Task: estimate the ML-DFT-r2SCAN result for CuZn2 (Cmcm, #63).
Answer: CIE L* 77.3

Task: estimate the ML-r²SCAN+rVV10 result for CLa4SSe2 (R-3m, #166).
Answer: CIE L* 51.6